Surrogate-model predictions

| Formula | System | Functional | Remark | -1/-2 thermodynamic level (from VBM) [eV] |
|---|---|---|---|---|
| 4H-SiC | 1NN complex of Mg at a site normally held by Si with an interstitial N atom | ML-estimated HSE06 | shallow levels aren't counted | 2.43 |